# Learned estimates of DFT results for possibly hypothetical materials (not calculations)

[ML-r2SCAN] rhombohedral Mg2Ca2As2Se in R-3m, neutral V_Se, under selenium-rich conditions: defect formation energy = 5.24 eV